Calculated results with some random noise added

approximate HSE06 predicts that a complex of the Y_Hf substitutional defect and the Y-on-Hf substitution at nearest-neighbour separation in HfZrO4 in Pc (an ordered alloy) (remark: the host may rearrange around Y_Hf–Y_Hf(+2); the host may rearrange around Y_Hf(+1)) has an equilibrium binding energy at the host's own trapped hole's level of 0.16 eV.

approximate HSE06 predicts that C occupying one As site adjacent to the Te-on-As substitution in cubic GaAs has a fixed-charge binding energy for C_As(-1) + Te_As(+1) → C_As–Te_As(0) of 0.38 eV.

approximate HSE06 predicts that an extra H atom between lattice sites in the first coordination shell of an interstitial H atom in zircon-type ZrSiO4 has a binding energy (positive if they attract) (H_i(-1) + H_i(-1) → H_i–H_i(-2)) of -0.33 eV.

approximate HSE06 predicts that a V_Zn vacancy beside Li replacing a Zn atom in zinc-blende ZnSe in F-43m (remark: Li_Zn–v_Zn can rearrange into a lower defect) has a binding energy with pair and constituents neutral of 0.79 eV.